Estimates, from a fitted model

# ML-estimated band gap energy [eV]; ML-estimated isotropic shear modulus [GPa]; ML-estimated Debye temperature θ_D [kelvins]
Ga2N3Cl3O6, 3.9, 8, 210
Mg₂As₂S₅, 2.4, 21, 290
KCl₀.₁₃Br₀.₈₇, 7.1, 7.9, 180
K₆Ce₃Mn₉B₂As₁₃, 0.71, 22, 230
Tb2Si0.8Ge0.2S5, 2.6, 34, 310
RbGaTe₂SeS, 1.7, 13, 180
InZn₂TaO₆, 3.8, 72, 430
La₁.₈₈Bi₀.₁₂O₃, 4.5, 45, 350
Ba₀.₅₈Ca₁.₄₂NbN₃, 2.4, 49, 390
CuGaS₁.₁Se₀.₉, 2.1, 33, 300
BaMn(IO3)4, 3.1, 19, 230
Si₀.₈₉Ge₀.₁₁, 1.0, 61, 550
Cd₄GeS₆Ni₀.₀₀₃Co₀.₀₀₂, 2.5, 19, 230
CsDy2Ag3Te4.6Pd0.4, 1.1, 17, 160
La₀.₉Ce₀.₁P₃O₉, 7.7, 30, 410
MoTe₀.₄₅Se₁.₅₅, 1.4, 33, 240
CoSb₂.₉₄Bi₀.₀₆, 0.23, 61, 300
K₃Ge₃AsSe₅S₅, 2.1, 10, 190
La₅Bi₁₁O₂₄, 2.8, 35, 270
Cu0.94Li0.06Br2, 1.7, 7.1, 140
MnGe₂O₄ (P4̄2₁c), 3.1, 44, 420
Zn0.3Sn0.7Se, 1.0, 20, 200
KAg₂PO₄, 3.2, 18, 250
Mg0.14Mn0.86SiN2, 3.7, 90, 700
Ag₂Sn₂Hg₃Se₈, 0.9, 14, 150
AgAl0.7Ga0.3Te2, 1.8, 17, 180
Cs₂Cd₀.₂Hg₅.₈S₇, 1.6, 13, 150
Cu₀.₉₈Ag₀.₀₂I, 3.0, 14, 170
Nb₅V₇O₃₀, 2.4, 39, 420
AlAsS₄, 2.7, 12, 240
H₂KO₄Ta, 4.7, 23, 300
Co(SbAs₂)₂, 0.38, 47, 300